TaPtTe5 (Imm2), (130) surface; ML-r2SCAN+rVV10; surface energy σ 0.28 J/m^2
hexagonal YHfRe₄(11-20) surface (No. 186); ML-r2SCAN meta-GGA; surface energy σ 2.73 J/m^2
La6Sn12Br4O19 (Pmmm), (010) surface; ML-r2SCAN meta-GGA; surface energy σ 0.13 J/m^2
tetragonal CaBeO₂(001) surface (No. 122); ML-r2SCAN meta-GGA; surface energy σ 1.11 J/m^2
Na2TiO3 (R3c), (11-20) surface; ML-r2SCAN meta-GGA; surface energy σ 0.81 J/m^2
orthorhombic BaSrPtGe₃(111) surface (No. 69); ML-r2SCAN meta-GGA; surface energy σ 0.68 J/m^2
orthorhombic Ca₃(BO₃)₂(101) surface (No. 58); ML-r2SCAN meta-GGA; surface energy σ 0.85 J/m^2
tetragonal SrBeI₄(310) surface (No. 141); ML-r2SCAN+rVV10; surface energy σ 0.21 J/m^2
trigonal Na₃AlP₂(2-1-11) surface (No. 143); ML-r2SCAN+rVV10; surface energy σ 0.62 J/m^2
Ti3Sn5S12 (Pm), (012) surface; ML-r2SCAN+rVV10; surface energy σ 0.36 J/m^2
Ba2YNbO6 (Fm-3m), (210) surface; ML-r2SCAN meta-GGA; surface energy σ 1.27 J/m^2
tetragonal SrY₄(110) surface (No. 139); ML-r2SCAN meta-GGA; surface energy σ 0.78 J/m^2
orthorhombic PrRuSn(101) surface (No. 62); ML-r2SCAN meta-GGA; surface energy σ 0.93 J/m^2
PbZr3O8 (P-42m), (103) surface; ML-r2SCAN meta-GGA; surface energy σ 1.22 J/m^2
cubic Tb₁₆TiP₁₅(411) surface (No. 229); ML-r2SCAN meta-GGA; surface energy σ 1.08 J/m^2
tetragonal Y₂Al₃Fe₃GeC(110) surface (No. 83); ML-r2SCAN meta-GGA; surface energy σ 1.71 J/m^2